crystal & space group & case & functional & remark & result \\
\hline
Li2GaAlSe4 & C2/m & - & ML-r²SCAN & - & estimated E$_{gap}$ 2.1 eV \\
Y3AsSe3 & I4132 & - & ML-HSE & - & estimated E$_{gap}$ 1.1 eV \\
(20$\bar{2}$1)-oriented PtAl surface & P6$_{3}$/mmc & - & ML-GGA-PBEsol & - & work function φ 4.6 eV \\
(102)-oriented PmMgGe surface & I4/mmm & - & ML-r²SCAN & - & surface energy per unit area 1.1 J/m² \\
Sr$_{3}$Al$_{2}$O$_{6}$ & P2$_{1}$/c & - & ML-r²SCAN & - & r2SCAN high-frequency relative permittivity 3.0 \\
film of a-Nd$_{0.7}$Ti$_{0.3}$O$_{1.65}$ on 4H-SiC & - & - & ML-r²SCAN with hybrid band edges & a learned potential made the glass; this method failed a lab check; 4f levels left out & conduction band offset (Nd$_{0.7}$Ti$_{0.3}$O$_{1.65}$ relative to 4H-SiC) 0.1 eV \\
(011)-oriented NdGeO$_{3}$ surface & P2$_{1}$2$_{1}$2$_{1}$ & from the bulk band edges & ML-r²SCAN & 4f levels left out & E$_{vac}$ − E$_{VBM}$ 5.5 eV \\
RhTaO$_{4}$ & P$\bar{4}$2$_{1}$m & at 300 K & ML-r²SCAN & - & lattice thermal conductivity κ$_{l}$ in the absence of isotopic disorder 15 W/m·K \\
As5VO15 & Cc & - & ML-r²SCAN & - & bulk modulus 71 GPa \\
(110)-oriented TbIrZr$_{3}$ surface & Pm$\bar{3}$m & - & ML-r²SCAN & - & surface energy per unit area 1.5 J/m² \\
(11$\bar{1}$)-oriented BaYTi$_{2}$SO$_{3}$F$_{11}$ surface & P$\bar{1}$ & from the bulk band edges & ML-HSE & - & E$_{vac}$ − E$_{VBM}$ 9.1 eV \\
PdPt$_{2}$Na & R$\bar{3}$m & - & ML-r²SCAN & - & intraband plasma frequency 5.6 eV \\
In$_{0.3125}$Ga$_{0.6875}$As$_{0.75}$Sb$_{0.25}$/In$_{0.875}$Al$_{0.125}$As$_{0.4375}$P$_{0.5625}$ heterojunction (substrate: InP(110)) & - & - & ML-HSE06 + SOC & this method failed a lab check & E$_{v}$(In$_{0.3125}$Ga$_{0.6875}$As$_{0.75}$Sb$_{0.25}$) - E$_{v}$(In$_{0.875}$Al$_{0.125}$As$_{0.4375}$P$_{0.5625}$) 0.5 eV \\
Na$_{3}$PSe$_{2}$S$_{2}$ & P2$_{1}$ & - & ML-r²SCAN & - & CBM effective mass 0.8 m_0 \\
SrAs4O7 & Cmcm & - & ML-GW (G0W0@r²SCAN) & - & estimated E$_{gap}$ 5.5 eV \\
Pd$_{3}$InV$_{16}$F$_{48}$ & R3m & - & ML-r²SCAN+rVV10 & - & formation energy per atom -3.0 eV/atom \\